Estimated by a model fitted to DFT

## cubic GaAs(100) with a cubic Fe(100) overlayer
ML-estimated r²SCAN+rVV10 results
remark: this method failed a lab check: work of separation
work of separation: 2.6 J/m²

## orthorhombic BaPd(010) with a cubic La(110) overlayer
ML-estimated r²SCAN+rVV10 results
work of separation: 1.07 J/m²